None of the values below was calculated or measured; each is a machine-learned estimate of what the named method would yield. Some random noise has been added.

As for a substitutional Sb atom at the HfN/Si(111) interface (remark: an idealized interface), the segregation energy with ML-r2SCAN comes out at about -0.31 eV.
Question: For the Ni(001)/tetragonal zirconia-type HfO2(101) boundary decorated with H at 11.1 atoms per nm² (remark: this method failed a lab check: a work of adhesion's change between two substrates), what is the separation energy per unit area (after relaxation, impurity kept on the side that minimizes the energy) in ML-r2SCAN+rVV10? Answer: 0.9 J m-2.
This section concerns the Fe-Cu pair (Fe_i–Cu_Sr) in tetragonal strontium titanium oxide (I4/mcm, No. 140), whose binding energy (positive if they attract) (between neutral defects) in ML-HSE06 is about 4.1 eV.
As for La on B's site next to Si on As's site in cubic BAs (F-43m), the binding energy (positive if they attract) (between neutral defects) with ML-HSE06 comes out at 1.0 eV.
For the (In_Si + Zr_i) complex in zircon-type ZrSiO4, ML-HSE06 gives the binding energy (positive if they attract) (between neutral defects) as about 7.3 eV.
For Cr(110) on CaF2(111) with 5.9e14 atoms/cm² of Si between them (remark: this method failed a lab check: a work of adhesion's change between two substrates), we find the ML-r2SCAN+rVV10 interfacial work of separation to be about 0.5 J m-2.
Next is Al at an interstitial site at the buried interface of amorphous TiZrO4-covered Ge(100) (remark: an idealized interface; a learned potential made the glass), where ML-r2SCAN puts the segregation energy per atom (most stable interface position minus a position inside the semiconductor) at -5.9 eV.
Applied to a vacant site bordered by two As in substitutional positions in diamond cubic Si (Fd-3m) after capturing one Cr atom in an interstitial position, ML-HSE06 gives the interstitial detachment energy (cost of moving the added interstitial far from the cluster, all species neutral) as 2.5 eV.
The energy of segregation (dopant at the optimal interface site minus dopant in the semiconductor) for Bi at a site normally held by Si at the plane of contact between amorphous Dy0.6Hf0.4O1.7 and SiGe3(001) (remark: an idealized interface; a learned potential made the glass), according to ML-r2SCAN, is -3.3 eV.
ML-r2SCAN predicts the relaxed separation energy per unit area for W-ended W2B(001) covered first with Zr impurities at 7.0e14 cm⁻² and then with Sn(100) (remark: not checked against measurements) to be 2.6 J m-2.
Within the ML-HSE06 approximation, the complex binding energy (neutral defects, energy cost of separating the pair) for Co on Sr's site next to P on O's site in tetragonal SrTiO3 (I4/mcm) takes the value 3.5 eV.
Modelling substitutional Ag on the W site adjacent to Sc at a site normally held by W in 1L WS2 (remark: all defects neutral) with ML-HSE06, one finds that the defect-defect binding energy is 1.0 eV.
In this work, the energy of segregation (dopant at the optimal interface site minus dopant in the semiconductor) for N occupying one Si site at the interface that Si(110) forms with TaGe2 (CrSi2 type) (remark: an idealized interface) at the ML-r2SCAN level is -2.74 eV.
With ML-HSE06, the binding energy Eb (neutral defects, positive if bound) for a substitutional calcium atom neighboring a substitutional lanthanum atom in diamond-cubic germanium (Fd-3m, cubic) is 2.25 eV.
We consider the complex formed by a Si vacancy and a Li substitutional on Ge in zinc-blende Si0.5Ge0.5 (an ordered alloy), for which the ML-HSE06 binding energy (positive if they attract) (between neutral defects) is about 2.4 eV.
